All values below are estimates from a machine-learned model of what the named method would give, not calculations or measurements. Some random noise has been added.

Turning to β-NaFeO2-type LiGaO2(010) coated with Rh(111), with 11.2 atoms/nm² of B at the boundary (remark: this method failed a lab check: a work of adhesion's change between two substrates), the surrogate r2SCAN+rVV10 relaxed adhesion energy (work per area to split the interface, minimized over which surface keeps the impurity) amounts to 2.7 J/m².
The value we adopt for the surrogate HSE06 stepwise interstitial binding energy of the dopant-decorated vacancy Zn2V in silicon with an interstitial Na atom attached (remark: all defects neutral) is 3.23 eV.
In the case of the Co(0001)/Sr-ended orthorhombic perovskite-type SrHfO3(101) boundary decorated with 0.29 ML of Cr (remark: not checked against measurements), the film-substrate work of separation (including relaxation, with the impurity remaining on the surface where it is more stable) from surrogate r2SCAN is 2.0 J/m2.
Going by surrogate HSE06, the neutral binding energy (referenced to the two isolated neutral defects, positive if pairing is favoured) for a single N interstitial next to an interstitial Hf atom in SiGe, ordered as zinc blende (the real alloy is random) should be 2.20 eV.
Surrogate r2SCAN predicts the segregation energy (minimum dopant energy over interface sites minus its energy within the semiconductor) for the ScNi2Ga/Si(111) interface with a single Sc interstitial (remark: an idealized interface) to be about -2.07 eV.
In this work, the binding energy (separated minus paired, all defects neutral) for the nearest-neighbour pair of Be substituting for In and Si substituting for P in InP at the surrogate HSE06 level is 0.3 eV.
Based on surrogate HSE06, the neutral-state binding energy for the 1NN complex of Pd at an interstitial site with the Fe_N substitutional defect in Si2N2O is estimated at 4.5 eV.
In this work, the defect-pair binding energy (all species neutral, positive for attraction) for substitutional Y on the Si site and one Fe atom in place of a host Si atom side by side in SiGe at the surrogate HSE06 level is 0.8 eV.
Surrogate r2SCAN+rVV10 puts the relaxed work of separation (impurity left on the energetically preferred surface) for Ag(111)/rutile-type GeO2(101) with 3.2 atoms of H per square nanometre between film and substrate (remark: this method failed a lab check: a work of adhesion's change between two substrates) at 0.9 J/m2.
In the surrogate r2SCAN description of the Os(0001)/B-type pentoxide-type Nb2O5(111) boundary decorated with 0.38 ML of Cl (remark: not checked against measurements), the relaxed adhesion energy (work per area to split the interface, minimized over which surface keeps the impurity) is 0.1 J/m².
